Values estimated by a neural network for known or invented materials (not calculations):

When FeNa2P2O7 (space group P21) is calculated with ML-r²SCAN+U, the predicted energy gap is 3.44 eV.
When FeMn2F6 (space group P42/mnm) is calculated with ML-r²SCAN, the total (electronic + ionic) dielectric constant is 7.4.
When Au(001) on WC-ended W2C(110) (ζ-Fe2N structure) is calculated with ML-r²SCAN+rVV10 (remark: this method failed a lab check), the work of separation W_sep is 3.03 J m⁻².
We ran ML-r²SCAN on AlInMgF6 (space group P312) and found that its total (electronic + ionic) dielectric constant is 12.0.
When Rb4Ca3H10 (space group I4/mmm) is calculated with ML-r²SCAN, the effective hole mass is 2.80 m₀.
We ran ML-HSE06 on Dy substituting for Na in NaBaTeBr (space group C2) (remark: further charges may be stable; 4f levels left out) and found that its transition level ε(+/0) measured from the VBM is 2.87 eV.
When PdAg2Ni9 (space group Imm2) is calculated with ML-r²SCAN, the modulus of rigidity is 70 GPa.
When the interface of β-AlxIn1−xGaO3 (x = 0.75) with β-Al1.25In0.25Ga0.5O3, pseudomorphic on β-Al0.25Ga1.75O3(010) is calculated with an ML model of a dielectric-dependent hybrid + spin-orbit coupling (remark: this method failed a lab check), the conduction band lineup (β-Al1.25In0.25Ga0.5O3 measured from β-Al0.75In0.25GaO3) is 0.24 eV.